Surrogate-model predictions

## ferroelectric orthorhombic HfO2, Se on O's site next to Si on Hf's site
ML-estimated HSE06 results
remark: shallow levels aren't counted
transition level above valence band (+4/+2): 1.44 eV